Surrogate-model predictions

| crystal | space group | case | functional | result |
|---|---|---|---|---|
| ZrN | Fm-3m | Ba migration by the vacancy mechanism, rock-salt, on Zr's site, paired with a vacancy of Zr | surrogate r2SCAN | migration enthalpy 3.86 eV |
| SiC | P63mc | Cd substituting Si and migrating via a Si vacancy carrying total charge 0, 4H | surrogate HSE06 | migration barrier 5.33 eV |
| HfO2 | Pca21 | mobile interstitial Fe [+1], polar orthorhombic | ML-estimated r2SCAN | rate-limiting migration barrier 2.16 eV |
| ZnSe | F-43m | Zn-site Y with an adjacent Zn vacancy in charge state -1, zinc-blende | ML-estimated r2SCAN | rate-limiting migration barrier 1.58 eV |
| CdTe | - | Y substituting Cd and migrating via a Cd vacancy with charge -1, zinc-blende | ML-predicted HSE06 | rate-limiting migration barrier 1.29 eV |
| GaP | F-43m | N in interstitial configuration carrying total charge +2, zinc-blende | estimated HSE06 | migration barrier 1.65 eV |
| YOF | - | Au atom at an interstitial site carrying total charge +3, rhombohedral | ML-predicted r2SCAN | migration enthalpy 2.01 eV |
| MgO | - | Mg-site Fe with an adjacent Mg vacancy [-2], rock-salt | ML-estimated r2SCAN | migration energy 2.1 eV |